Surrogate-model predictions

Task: estimate the ML-predicted r2SCAN+rVV10 result for a FePt(101)/BP(110) stack (remark: this method failed a lab check: work of separation).
Answer: interfacial work of separation 2.9 J/m²